At the ML-r2SCAN level, Nb9VO25 [I-4] shows an electron effective mass of 1.5 mₑ. At the ML-r2SCAN+rVV10 level, C12H14O4Zn [Cmcm] shows an electron effective mass of 4 mₑ. According to ML-r2SCAN+rVV10, ZnHgCuAgBr$_{6}$ [C2] has an electron effective mass of 0.4 mₑ. At the ML-r2SCAN+U level, TiNiK$_{2}$O$_{4}$ [Pca2$_{1}$] shows an electron effective mass of 11 mₑ.